YSF in P4/nmm, Cl on S's site by ML-r2SCAN with HSE06 band edges (remark: further charges may be stable) => ε(+/0) − E_v 2.2 eV
orthorhombic Hg₄SeTe₃ in Pmn2₁, Te vacancy by ML-DFT-HSE06 (remark: further charges may be stable) => ε(+/0) − E_v 0.1 eV
orthorhombic Ba₃SrO₄ (barium strontium oxide) in Cmmm, Ho at the Sr position by ML-DFT-HSE06 (remark: further charges may be stable; 4f levels left out) => ε(+/0) − E_v 3.4 eV
rhombohedral ScBO₃ in R-3c, Si at the B position by ML-DFT-HSE06 (remark: further charges may be stable) => ε(+/0) − E_v 5.0 eV
tetragonal KCaSb (potassium calcium antimonide) in P4/nmm, O at the Sb position by ML-DFT-HSE06 (remark: further charges may be stable) => ε(+/0) − E_v 1.4 eV
orthorhombic ZnMgHN in Imm2, N vacancy by ML-DD-RSH-CAM (remark: further charges may be stable) => ε(+/0) − E_v 3.2 eV
hexagonal ZnO (zinc oxide) in P6₃mc, Rh at the Zn position by ML-DFT-HSE06 (remark: further charges may be stable) => ε(+/0) − E_v 1.6 eV
tetragonal PbTiO₃ (lead titanium oxide) in I4/m, vanadium at the Ti position by ML-DD-RSH-CAM (remark: further charges may be stable) => ε(+/0) − E_v 1.8 eV
orthorhombic CaZn₂Te₃ (calcium zinc telluride) in Fdd2, interstitial Te by ML-r2SCAN with HSE06 band edges (remark: further charges may be stable) => ε(+/0) − E_v 0.3 eV
ScInTe3 in Cmc21, Mn on Sc's site by ML-DFT-HSE06 (remark: further charges may be stable) => ε(+/0) − E_v 0.0 eV
tetragonal Be₂GeSiAs₄ in I-4, As vacancy by ML-DFT-HSE06 (remark: further charges may be stable) => ε(+/0) − E_v 0.4 eV
trigonal Si₂Se₃ in P-3, interstitial Se by ML-r2SCAN with HSE06 band edges (remark: further charges may be stable) => ε(+/0) − E_v 0.5 eV